# Values estimated by a neural network (not first-principles results)

Q: What does ML-r2SCAN give for MgFeCrO4 (Imma)?
A: The electronic permittivity by r2SCAN is 4.7.

Q: What does ML-r2SCAN give for Sr2Y2O5 (Pbam)?
A: The electron effective mass is 0.7 m_e.

Q: What does ML-r²SCAN+rVV10 give for C10H18N2O2 (P-1)?
A: The hole mass is 8 m_e.

Task: estimate the ML-r2SCAN result for Ba9Sr6Eu10U5O45 (P-1).
Answer: formation energy -3.3 eV/atom

Q: What does ML-r²SCAN+rVV10 give for CaAl2Sb2 (R-3m)?
A: The shear modulus is 31 GPa.

Task: estimate the ML-r2SCAN result for NaAu3O4 (Pm-3n).
Answer: estimated band gap 0.0 eV

Q: What does ML-r2SCAN give for a dilute Sn solute in In (I4/mmm)?
A: The heat of solution from its element is 0.4 eV.

Task: estimate the ML-r²SCAN+rVV10 result for the Au (110)/1L MoTe2 contact.
Answer: unrelaxed work of separation 0.9 J/m²

Task: estimate the ML-r²SCAN+rVV10 result for LuGeSe3 (P-31m).
Answer: bulk modulus 29 GPa

Q: What does ML-r²SCAN, quasi-harmonic to first order give for Rb3Hf12TiN16 (R-3m)?
A: The mean linear thermal expansion at 300 K by r2SCAN is 8 10⁻⁶/K.

Q: What does ML-r²SCAN+rVV10 with HSE06 band edges give for Pd (001) bonded to BN (110) (zinc blende structure)?
A: The electron barrier is 3.2 eV.

Q: What does ML-HSE06 give for the point defect Pr_Ga in PrGaO3 (R-3c) (remark: further charges may be stable; 4f levels left out)?
A: The transition level above valence band (+1/0) is 0.8 eV.